Approximate values from a learned model for possibly hypothetical materials.

ScAgGe$_{2}$ (P4/mmm, tetragonal) by ML-r2SCAN meta-GGA => vibrational free energy (100 K) 18.7 meV/atom
Y$_{3}$Ni$_{4}$Si$_{4}$C$_{3}$ (I4/mmm, tetragonal) by ML-r2SCAN meta-GGA => vibrational free energy (100 K) 55.2 meV/atom
ZnAg$_{2}$SiSeS$_{3}$ (P1, triclinic) by ML-r2SCAN meta-GGA => vibrational free energy (100 K) 30.3 meV/atom
BiP3S6 (P21/m) by ML-r²SCAN+rVV10 => vibrational free energy (100 K) 37.3 meV/atom
Al$_{8}$C$_{3}$P$_{4}$ (R-3m, rhombohedral) by ML-r2SCAN meta-GGA => vibrational free energy (100 K) 68.6 meV/atom
YbV$_{2}$In$_{3}$O$_{10}$ (P2$_{1}$2$_{1}$2$_{1}$, orthorhombic) by ML-r²SCAN+U => vibrational free energy (100 K) 62.5 meV/atom
Ba2Sr2As2O (I4/mmm) by ML-r²SCAN+rVV10 => vibrational free energy (100 K) 16.9 meV/atom
PdFe15 (Pm-3m) by ML-r2SCAN meta-GGA => vibrational free energy (100 K) 36.9 meV/atom
Zr2Pa9C6Se3 (Fm-3m) by ML-r²SCAN+rVV10 => vibrational free energy (100 K) 35.2 meV/atom
GaLuO3 (Pnma) by ML-r2SCAN meta-GGA => vibrational free energy (100 K) 62.2 meV/atom
BaLuAgSe$_{3}$ (Cmcm, orthorhombic) by ML-r²SCAN+rVV10 => vibrational free energy (100 K) 13.0 meV/atom
In2SbP (I-42d) by ML-r2SCAN meta-GGA => vibrational free energy (100 K) 22.5 meV/atom
RbCsTmF5 (P21/c) by ML-r2SCAN meta-GGA => vibrational free energy (100 K) 31.1 meV/atom
LaPSi (P4/nmm, tetragonal) by ML-r2SCAN meta-GGA => vibrational free energy (100 K) 32.6 meV/atom
Ti(OH)I (Pnma, orthorhombic) by ML-r2SCAN meta-GGA => vibrational free energy (100 K) 98.1 meV/atom
ZnRuGe$_{2}$O$_{7}$ (P-1, triclinic) by ML-r²SCAN+U => vibrational free energy (100 K) 72.5 meV/atom
In$_{10}$Co$_{5}$Sn$_{3}$Pd$_{2}$O$_{30}$ (P2$_{1}$, monoclinic) by ML-r²SCAN+U => vibrational free energy (100 K) 61.1 meV/atom
Rb2BiWO4(PO4) (Ibca) by ML-r2SCAN meta-GGA => vibrational free energy (100 K) 61.9 meV/atom
Sr$_{4}$Mn$_{3}$HfO$_{12}$ (R-3m, rhombohedral) by ML-r²SCAN+U => vibrational free energy (100 K) 61.3 meV/atom
Li$_{6}$SO$_{6}$ (R-3m, rhombohedral) by ML-r2SCAN meta-GGA => vibrational free energy (100 K) 86.2 meV/atom
GeSi7C8 (P-3m1) by ML-r2SCAN meta-GGA => vibrational free energy (100 K) 107.4 meV/atom
Mg$_{2}$TiAl$_{2}$Fe (P-1, triclinic) by ML-r2SCAN meta-GGA => vibrational free energy (100 K) 39.1 meV/atom
ZnSnSbAs (Cc, monoclinic) by ML-r²SCAN+rVV10 => vibrational free energy (100 K) 19.7 meV/atom
LiBaAs (P4/nmm, tetragonal) by ML-r2SCAN meta-GGA => vibrational free energy (100 K) 24.0 meV/atom